Machine-learning estimates for real and hypothetical materials (not simulated directly).

a-In₆Ge₂₁S₇₃ (at.%)
functional: ML-r²SCAN+rVV10
remark: a learned potential made the glass
density ρ: 2.75 g cm⁻³

amorphous Nb50La30Ti20 oxide
functional: ML-r²SCAN+rVV10
remark: a learned potential made the glass
density ρ: 5.06 g cm⁻³

a-TiO₂–ZrO₂–Nb₂O₅ (49.5 mol% TiO₂, 43 mol% ZrO₂, 7.5 mol% Nb₂O₅)
functional: ML-r²SCAN+rVV10
remark: a learned potential made the glass
density ρ: 4.73 g cm⁻³

a-SiO₂–Bi₂O₃–B₂O₃ (84.4 mol% SiO₂, 12.1 mol% Bi₂O₃, 3.5 mol% B₂O₃)
functional: ML-r²SCAN+rVV10
remark: a learned potential made the glass
density ρ: 3.63 g cm⁻³

amorphous Ca₄₄Al₃₉Pb₁₇ alloy (at.%)
functional: ML-r2SCAN
remark: a learned potential made the glass
density ρ: 3.47 g cm⁻³

amorphous Hf66Y19Zr15 oxide
functional: ML-r²SCAN+rVV10
remark: a learned potential made the glass
density ρ: 8.13 g cm⁻³

a-Zr₀.₄Hf₀.₂₄Al₀.₂₂B₀.₁₄O₁.₁₅N₀.₄₅
functional: ML-r²SCAN+rVV10
remark: a learned potential made the glass
density ρ: 5.92 g cm⁻³

amorphous Pb₇₉Ca₂₁ alloy (at.%)
functional: ML-r2SCAN
remark: a learned potential made the glass
density ρ: 7.32 g cm⁻³